Values estimated by a neural network for possibly hypothetical materials (not first-principles results)

When MnGe6Ga in P4/mmm is calculated with ML-r2SCAN meta-GGA, the elastic stiffness C66 is 46.9 GPa.
We ran ML-r2SCAN+U on PbMn4O8 (lead manganese oxide) in C2/m and found that its elastic stiffness C66 is 64.7 GPa.
We ran ML-r2SCAN meta-GGA on Er4Ga9Re2Rh2 in Immm and found that its elastic stiffness C66 is 79.2 GPa.
We ran ML-r2SCAN meta-GGA on Nb3Si2Mo2Rh2 in P4/nmm and found that its elastic stiffness C66 is 129.1 GPa.